1. amorphous SiO$_{2}$/HfO$_{2}$ gate stack with 75% Bi–25% Mg oxide dipole layer: ML-DFT (r2SCAN) (remark: a learned potential made the glass; this method failed a lab check; the HfO2 is largely crystalline) change in threshold voltage -0.658 V
2. amorphous SiO2/HfO2 with an oxide layer of 75% V and 25% Dy: ML-DFT (r2SCAN) (remark: a learned potential made the glass; this method failed a lab check; the HfO2 is largely crystalline) change in threshold voltage -0.215 V
3. amorphous SiO2/HfO2 with an oxide layer of 75% Sc and 25% P: ML-DFT (r2SCAN) (remark: a learned potential made the glass; this method failed a lab check; the HfO2 is largely crystalline) change in threshold voltage -0.200 V
4. stack with Po oxide between amorphous SiO$_{2}$ and amorphous HfO$_{2}$ at a coverage of 10.9×10¹⁴ cations/cm²: ML-DFT (r2SCAN) (remark: a learned potential made the glass; this method failed a lab check; the HfO2 is largely crystalline) change in threshold voltage -0.844 V
5. amorphous SiO$_{2}$/HfO$_{2}$ gate stack with 50% Nd–50% Ta oxide dipole layer: ML-DFT (r2SCAN) (remark: a learned potential made the glass; this method failed a lab check; the HfO2 is largely crystalline) change in threshold voltage -0.300 V
6. amorphous SiO$_{2}$/HfO$_{2}$ gate stack with 50% Ho–50% Pr oxide dipole layer: ML-DFT (r2SCAN) (remark: a learned potential made the glass; this method failed a lab check; the HfO2 is largely crystalline) change in threshold voltage -0.489 V
7. amorphous SiO$_{2}$/HfO$_{2}$ gate stack with 50% V–50% Ba oxide dipole layer: ML-DFT (r2SCAN) (remark: a learned potential made the glass; this method failed a lab check; the HfO2 is largely crystalline) change in threshold voltage -0.794 V
8. amorphous SiO$_{2}$/HfO$_{2}$ gate stack with 50% Lu–50% Nd oxide dipole layer: ML-DFT (r2SCAN) (remark: a learned potential made the glass; this method failed a lab check; the HfO2 is largely crystalline) change in threshold voltage -0.416 V
9. amorphous SiO$_{2}$/HfO$_{2}$ gate stack with 75% B–25% Y oxide dipole layer: ML-DFT (r2SCAN) (remark: a learned potential made the glass; this method failed a lab check; the HfO2 is largely crystalline) change in threshold voltage -0.229 V
10. amorphous SiO$_{2}$/HfO$_{2}$ gate stack with 75% Ta–25% W oxide dipole layer: ML-DFT (r2SCAN) (remark: a learned potential made the glass; this method failed a lab check; the HfO2 is largely crystalline) change in threshold voltage -0.226 V
11. amorphous SiO2/HfO2 with an oxide layer of 75% Tb and 25% In: ML-DFT (r2SCAN) (remark: a learned potential made the glass; this method failed a lab check; the HfO2 is largely crystalline) change in threshold voltage -0.342 V
12. amorphous SiO$_{2}$/HfO$_{2}$ gate stack with 75% Y–25% Pb oxide dipole layer: ML-DFT (r2SCAN) (remark: a learned potential made the glass; this method failed a lab check; the HfO2 is largely crystalline) change in threshold voltage -0.564 V
13. amorphous SiO$_{2}$/HfO$_{2}$ gate stack with 50% Ba–50% Ga oxide dipole layer: ML-DFT (r2SCAN) (remark: a learned potential made the glass; this method failed a lab check; the HfO2 is largely crystalline) change in threshold voltage -0.747 V
14. stack with Tm oxide between amorphous SiO$_{2}$ and amorphous HfO$_{2}$ at a coverage of 3.6×10¹⁴ cations/cm²: ML-DFT (r2SCAN) (remark: a learned potential made the glass; this method failed a lab check; the HfO2 is largely crystalline) change in threshold voltage -0.244 V
15. amorphous SiO2/HfO2 with an oxide layer of 75% Mo and 25% Ga: ML-DFT (r2SCAN) (remark: a learned potential made the glass; this method failed a lab check; the HfO2 is largely crystalline) change in threshold voltage -0.110 V
16. amorphous SiO$_{2}$/HfO$_{2}$ gate stack with 75% Zr–25% Sc oxide dipole layer: ML-DFT (r2SCAN) (remark: a learned potential made the glass; this method failed a lab check; the HfO2 is largely crystalline) change in threshold voltage -0.087 V
17. amorphous SiO$_{2}$/HfO$_{2}$ gate stack with 75% Mg–25% Mo oxide dipole layer: ML-DFT (r2SCAN) (remark: a learned potential made the glass; this method failed a lab check; the HfO2 is largely crystalline) change in threshold voltage -0.279 V
18. amorphous SiO2/HfO2 with an oxide layer of 75% Te and 25% Ta: ML-DFT (r2SCAN) (remark: a learned potential made the glass; this method failed a lab check; the HfO2 is largely crystalline) change in threshold voltage -0.823 V
19. amorphous SiO2/HfO2 with an oxide layer of 75% La and 25% Pb: ML-DFT (r2SCAN) (remark: a learned potential made the glass; this method failed a lab check; the HfO2 is largely crystalline) change in threshold voltage -0.739 V
20. stack with Sc oxide between amorphous SiO$_{2}$ and amorphous HfO$_{2}$ at a coverage of 3.6×10¹⁴ cations/cm²: ML-DFT (r2SCAN) (remark: a learned potential made the glass; this method failed a lab check; the HfO2 is largely crystalline) change in threshold voltage -0.118 V
21. amorphous SiO$_{2}$/HfO$_{2}$ gate stack with 75% V–25% Tm oxide dipole layer: ML-DFT (r2SCAN) (remark: a learned potential made the glass; this method failed a lab check; the HfO2 is largely crystalline) change in threshold voltage -0.159 V
22. amorphous SiO$_{2}$/HfO$_{2}$ gate stack with 50% Al–50% Ra oxide dipole layer: ML-DFT (r2SCAN) (remark: a learned potential made the glass; this method failed a lab check; the HfO2 is largely crystalline) change in threshold voltage -0.607 V
23. amorphous SiO$_{2}$/HfO$_{2}$ gate stack with 75% Tb–25% Ti oxide dipole layer: ML-DFT (r2SCAN) (remark: a learned potential made the glass; this method failed a lab check; the HfO2 is largely crystalline) change in threshold voltage -0.299 V
24. amorphous SiO$_{2}$/HfO$_{2}$ gate stack with 75% B–25% Ca oxide dipole layer: ML-DFT (r2SCAN) (remark: a learned potential made the glass; this method failed a lab check; the HfO2 is largely crystalline) change in threshold voltage -0.463 V
25. amorphous SiO$_{2}$/HfO$_{2}$ gate stack with 50% Po–50% Ti oxide dipole layer: ML-DFT (r2SCAN) (remark: a learned potential made the glass; this method failed a lab check; the HfO2 is largely crystalline) change in threshold voltage -0.741 V
26. amorphous SiO$_{2}$/HfO$_{2}$ gate stack with 75% B–25% Mg oxide dipole layer: ML-DFT (r2SCAN) (remark: a learned potential made the glass; this method failed a lab check; the HfO2 is largely crystalline) change in threshold voltage -0.269 V
27. amorphous SiO$_{2}$/HfO$_{2}$ gate stack with 50% Ba–50% Sn oxide dipole layer: ML-DFT (r2SCAN) (remark: a learned potential made the glass; this method failed a lab check; the HfO2 is largely crystalline) change in threshold voltage -0.796 V
28. amorphous SiO2/HfO2 with an oxide layer of 75% Eu and 25% Y: ML-DFT (r2SCAN) (remark: a learned potential made the glass; this method failed a lab check; the HfO2 is largely crystalline) change in threshold voltage -0.404 V
29. amorphous SiO$_{2}$/HfO$_{2}$ gate stack with 75% Po–25% Be oxide dipole layer: ML-DFT (r2SCAN) (remark: a learned potential made the glass; this method failed a lab check; the HfO2 is largely crystalline) change in threshold voltage -0.777 V
30. amorphous SiO2/HfO2 with an oxide layer of Nd: ML-DFT (r2SCAN) (remark: a learned potential made the glass; this method failed a lab check; the HfO2 is largely crystalline) change in threshold voltage -0.574 V
31. stack with Th oxide between amorphous SiO$_{2}$ and amorphous HfO$_{2}$ at a coverage of 10.9×10¹⁴ cations/cm²: ML-DFT (r2SCAN) (remark: a learned potential made the glass; this method failed a lab check; the HfO2 is largely crystalline) change in threshold voltage -0.413 V
32. amorphous SiO2/HfO2 with an oxide layer of 75% Li and 25% Sn: ML-DFT (r2SCAN) (remark: a learned potential made the glass; this method failed a lab check; the HfO2 is largely crystalline) change in threshold voltage -0.705 V